Predictions of a model fitted to DFT for known or invented materials (not first-principles results).

ML-DFT-r2SCAN run on Ta3Al on amorphous SiO2 (remark: a learned potential made the glass; this method failed a lab check) finished: effective work function = 4.01 eV
ML-DFT-r2SCAN run on Sc2O(SeO4)2 [P-1], neutral O vacancy, O-rich finished: formation energy E_f = 1.21 eV
ML-r2SCAN+rVV10 run on YP (100) [Fm3̄m] on LaSe (100) [Fm3̄m] (remark: this method failed a lab check) finished: interfacial work of separation = 1.17 J m⁻²
ML-r2SCAN with HSE06 band edges run on CdTe (110) contacted by WB₂ (remark: this method failed a lab check) finished: E_c − E_F at the interface = 0.01 eV
ML-r2SCAN+rVV10 with HSE06 band edges run on MoSe₂ (0001) [P6₃/mmc] covered by NbN (100) [Fm3̄m] (remark: this method failed a lab check) finished: E_c − E_F at the interface = 0.32 eV
ML-DFT-r2SCAN run on Y₃Mn₃Rh₂Pt [P6̄2m, No. 189] finished: estimated band gap E_g = 0.00 eV
an ML model of a dielectric-dependent hybrid+SOC run on β-(Al₀.₁₂₅Ga₀.₈₇₅)₂O₃/β-Al₀.₅In₀.₅GaO₃ interface, strained to β-Al₀.₅Ga₁.₅O₃ (001) (remark: this method failed a lab check) finished: valence-band offset (β-Al₀.₂₅Ga₁.₇₅O₃ minus β-Al₀.₅In₀.₅GaO₃) = -0.28 eV
ML-RPBE run on (010) Ru₂MnMg surface [Cmcm, No. 63] finished: DFT (RPBE) adsorption energy for N* = -0.84 eV
ML-r2SCAN+rVV10 run on SrO (100) [Fm3̄m] on SrMg₂N₂ (101̄1) [P3̄m1], fit 3 (remark: this method failed a lab check) finished: interfacial work of separation = 0.77 J m⁻²
ML-r2SCAN+rVV10 run on In₇SbP₆ [I4̄m2, No. 119] finished: bulk modulus B_0 = 65 GPa
an ML model of the study of a defect (r2SCAN, against HSE06's band edges) run on Cs2Ba6Nb2O13 [R-3m], Gd on Ba's site (remark: further charges may be stable) finished: defect formation energy E_f (E_F at midgap, most favorable chemical potentials) = -0.59 eV
ML-r2SCAN with HSE06 band edges run on Ge (111) contacted by MgCu₂ (remark: this method failed a lab check) finished: E_c − E_F at the interface = 0.52 eV
an ML model of the study of a defect (r2SCAN, against HSE06's band edges) run on Zn₂Al₂Se₅ [Cc, No. 9], F replacing Se (F_Se) (remark: further charges may be stable) finished: defect formation energy E_f (E_F at midgap, most favorable chemical potentials) = 1.29 eV
ML-DD-RSH-CAM run on bismuth pyrotitanate [C2/m, No. 12], interstitial H atom (Hᵢ) (remark: further charges may be stable) finished: (-1/0) level relative to the valence band maximum = 4.01 eV
ML-r2SCAN+U run on CoSbTeO₆ [Cm, No. 8], neutral O vacancy defect (Vac_O), O-rich conditions finished: formation energy E_f = 2.22 eV
ML-r2SCAN+rVV10 run on Ca₂GeO₄ (100) [Pnma] on GeS (001) [Pnma] (remark: this method failed a lab check) finished: interfacial work of separation = 0.68 J m⁻²
ML-DFT-HSE06 run on CsCdMoF6 [Imma] finished: estimated band gap E_g = 3.11 eV
ML-r2SCAN+rVV10 run on amorphous Hf88Al12 oxynitride with 66% N (remark: a learned potential made the glass) finished: elastic modulus = 170 GPa
ML-DFT-PBEsol run on (001) ZrTi₅N₅ surface [Cm, No. 8] finished: γ_surf = 2.28 J m⁻²
ML-r2SCAN with HSE06 band edges run on MgMoO₄·H₂O [P1̄, No. 2], N replacing O (N_O), optimal growth conditions for forming the defect (remark: further charges may be stable) finished: E_form (E_F at midgap) = 3.57 eV
ML-r2SCAN+U run on Er₂Fe₂O₅ [Cm, No. 8] finished: electron effective mass m* = 0.81 m0
ML-DFT-r2SCAN run on Li₅ScS₄ [Pmmn, No. 59] finished: static relative permittivity = 7.9
ML-r2SCAN+rVV10 with HSE06 band edges run on P63/mmc MnTe(10-12) on Fm-3m KF(100) finished: valence-band offset (MnTe minus KF) = 4.32 eV
ML-r2SCAN+D3 run on amorphous S20Ge12As13Te49Se6 (remark: a learned potential made the glass) finished: estimated energy gap excluding band tails = 1.19 eV